Machine-learning estimates, not calculations

When the antifluorite dirhodium phosphide (110)/tetragonal CdZnTe2(100) [zincblende (110)] interface is calculated with surrogate r²SCAN+rVV10 (remark: this method failed a lab check: work of separation), the W_sep is 1.31 J/m2. When cerium(111) on FeB-type titanium monosilicide (210) is calculated with surrogate r²SCAN+rVV10 (remark: this method has passed no lab check, and failed one on pairs that react), the W_sep is 2.54 J/m2. We ran surrogate r²SCAN+rVV10 on the tetragonal strontium disulfide (001)/brownmillerite barium indate (100) interface and found that its W_sep is 2.34 J/m2. We ran surrogate r²SCAN+rVV10 on the monoclinic Ni3Sn4(100)/hexagonal Ti2GaC(0001) interface and found that its W_sep is 3.84 J/m2. We ran surrogate r²SCAN+rVV10 on the hexagonal PtSn(10-10)/orthorhombic phosphorus(010) interface (remark: this method failed a lab check: work of separation) and found that its W_sep is 0.55 J/m2. When the tetragonal Pt3Ge(101)/hexagonal zinc oxide (0001)B interface is calculated with surrogate r²SCAN+rVV10 (remark: this method failed a lab check: work of separation), the W_sep is 1.85 J/m2. When the hexagonal SrAs(10-10)/orthorhombic YCuS2(100) interface is calculated with surrogate r²SCAN+rVV10, the W_sep is 0.92 J/m2. When P63/mmc Re(0001) on R-3 SbI3(01-12) is calculated with surrogate r²SCAN+rVV10 (remark: this method failed a lab check: work of separation), the W_sep is 1.81 J/m2. When the hexagonal tantalum diboride (0001)/tetragonal dititanium nitride (110) interface is calculated with surrogate r²SCAN+rVV10, the W_sep is 5.38 J/m2. When Fm-3m LaMg3(110) on P63/mmc LiO(11-20) is calculated with surrogate r²SCAN+rVV10 (remark: this method failed a lab check: work of separation), the W_sep is 7.11 J/m2. We ran surrogate r²SCAN+rVV10 on Pnma Cr3C2(001) on Pnma Co2Si(001) and found that its W_sep is 4.6 J/m2. We ran surrogate r²SCAN+rVV10 on cobalt(0001) on silicon carbide (11−20) (4H type) (remark: this method failed its lab check) and found that its W_sep is 3.48 J/m2.